ML estimates for known or invented materials:

ML-r²SCAN+rVV10 and r²SCAN gives BCs₂InTe₅ (space group Cc) a hole polaron binding energy of 31 meV. ML-r²SCAN predicts that CuGaZrSe3 (space group Cmcm) has a hole polaron binding energy of 20 meV. ML-r²SCAN+rVV10 and r²SCAN predicts that Bi₂SSe₂ (space group Immm) has a hole polaron binding energy of 14 meV. ML-r²SCAN gives ordered K₀.₆Rb₀.₄Sr₃As₂F (space group Pccm) a hole polaron binding energy of 70 meV. ML-r²SCAN+rVV10 and r²SCAN predicts that Bi₂CaO₄ (space group R-3m) has a hole polaron binding energy of 181 meV. ML-r²SCAN gives strontium thioaluminate (SrAl₂S₄) (space group Cmc2₁) a hole polaron binding energy of 106 meV. ML-r²SCAN+rVV10 and r²SCAN gives MgSc2S4 (space group C2/m) a hole polaron binding energy of 71 meV. ML-r²SCAN+rVV10 and r²SCAN predicts that GaInSe₂Te₂Zn (space group C2) has a hole polaron binding energy of 14 meV. ML-r²SCAN gives DyLi₄Se₆V (space group P-43m) a hole polaron binding energy of 57 meV. ML-r²SCAN gives HgNb₂O₉Pt₃ (space group P-3m1) a hole polaron binding energy of 88 meV. ML-r²SCAN+rVV10 and r²SCAN predicts that AgCdGaSe₂Te₄ (space group Cm) has a hole polaron binding energy of 11 meV. ML-r²SCAN gives CrP3 (space group P-1) a hole polaron binding energy of 6 meV. ML-r²SCAN predicts that BeGe₂MgP₄ (space group I-4) has a hole polaron binding energy of 10 meV. ML-r²SCAN+rVV10 and r²SCAN gives AgKLiS₄Sb (space group P-42₁m) a hole polaron binding energy of 57 meV. ML-r²SCAN+rVV10 and r²SCAN predicts that AgCdGaTe₃ (space group Cm) has a hole polaron binding energy of 8 meV. ML-r²SCAN+rVV10 and r²SCAN predicts that YCdAsSe (space group P-3) has a hole polaron binding energy of 23 meV.